These calculated values have been blurred a little, so none is exact.

[approximate r2SCAN meta-GGA] The average segregation energy per defect for a Σ3(111) grain boundary in Mo with O in hole 1, in a 2-fold cell is -2.95 eV.
For W Σ9(114) GB + O_i (site 1, 2× cell), we find the approximate HSE06 (Ansatz, on a learned potential's structure, coarse mesh) average segregation energy per defect to be about -2.9 eV.
For the second variant of the Σ7(123) boundary in iridium with silicon occupying interstice 3, the average segregation energy per defect expected from approximate r2SCAN meta-GGA is -2.06 eV.
In the case of a Σ17(530) grain boundary in Cu with O in hole 1, the average segregation energy per defect from approximate r2SCAN meta-GGA is -1.2 eV.
We consider the Cu Σ5(100) twist GB containing a vacancy at the expanded site, for which the approximate HSE06 (Ansatz, on a learned potential's structure, mesh ang: 32) average segregation energy per defect is -0.69 eV.
Estimated average segregation energy per defect for the Ir Σ11(113) grain boundary with Si substituted at the tight site (approximate HSE06 (Ansatz, on a learned potential's structure, mesh ang: 24)): -0.3 eV.
Note on the S-doped Cu Σ27(115) grain boundary (interstitial site 1 + open substitutional site, 2× cell): average segregation energy per defect with approximate r²SCAN (VASP, on a learned potential's structure, mesh ang: 32) is -0.8 eV.
We report the approximate r2SCAN meta-GGA average segregation energy per defect for the O-doped Mo Σ5(210) GB (tight-site substitution) as -3.4 eV.
In the approximate LDA (VASP, on a learned potential's structure) description of Cu Σ5(310) GB + O_i (site 1) + O_i (site 2), the average segregation energy per defect is -1.4 eV.
The approximate r²SCAN (VASP, on a learned potential's structure, grain ang: 14, mesh ang: 32, relaxed ang: 10) number for the average segregation energy per defect of the Ru(11-22) GB with C_i at site 2 and C_i at site 3 is -0.94 eV.
When a 2-fold supercell of the Σ9(221) GB in W with S_W at the tight site is treated with approximate r2SCAN meta-GGA, the average segregation energy per defect is -3.42 eV.
